Values estimated by a neural network

[ML-DFT (r2SCAN)] GdTlSe2 in P63/mmc, No. 194, (10-18) facet: E_surf = 0.42 J/m2
[ML-DFT (r2SCAN)] α-Ta, isolated Ba impurity: solution energy relative to the elemental solute = 5.01 eV
[an ML model of the study of a defect (r2SCAN, against HSE06's band edges)] MgB2C4 in C2/c, No. 15, substitutional germanium on the carbon site (Ge_{C}) (remark: further charges may be stable): energy of formation of the defect with the Fermi energy at the gap centre, in the growth limit that favours it = 3.31 eV
[ML-r2SCAN+rVV10 with HSE06 band edges] CuZn(110)/Mg-terminated KMgF3(001) stack: n-type Schottky barrier = 4.78 eV
[ML-r2SCAN+rVV10] a-Se37Si63 (remark: a learned potential made the glass): ΔEf = -0.12 eV/atom
[ML-DFT (r2SCAN)] Al2Rb2TeO6 in Pm-3m, No. 221: hole eff. mass = 2.76 mₑ
[ML-RPBE] Ni2ZrGe2 in I4/mmm, No. 139, (1 1 1) facet: Ead of O using RPBE = -0.69 eV
[ML-DD-RSH-CAM] PbNaB5O9 in P21/c, No. 14, substitutional actinium on the sodium site (Ac_{Na}) (remark: further charges may be stable): (1+/0) donor level above the valence band = 6.23 eV
[ML-r2SCAN+rVV10] InTlAl3As2P3 in P21/m, No. 11: bulk modulus B = 68 GPa
[ML-r2SCAN with HSE06 band edges] Sr2TaN3 in C2/c, interstitial Sr, in the growth that favours it most (remark: further charges may be stable): defect formation enthalpy with the Fermi energy at midgap = 1.71 eV
[ML-DFT (r2SCAN)] a-Zn0.56Y0.36Zr0.08O1.26 (remark: a learned potential made the glass): total dielectric constant (electronic + ionic) = 16.6
[ML-DFT (PBEsol)] Sr2V3CdCu3Rh7 in P4mm: shear modulus G = 50 GPa
[ML-DFT (r2SCAN)] TiMo2Te2 in P4/mbm: shear modulus G = 27.7 GPa
[ML-r2SCAN+rVV10 with HSE06 band edges] Ta(110)/SrMoO4(112) stack: n-type Schottky barrier = 0.74 eV
[ML-r2SCAN+U+rVV10] Ca4Nb6CuH4O22 in C2/c: shear modulus G = 46.2 GPa
[an ML model of a dielectric-dependent hybrid + spin-orbit coupling] β-Al0.5Ga1.5O3–β-Al0.75In0.25GaO3 heterointerface (substrate: β-Al1.25In0.5Ga0.25O3(001)) (remark: this method failed a lab check): electron barrier from the first layer into the second layer = 0.07 eV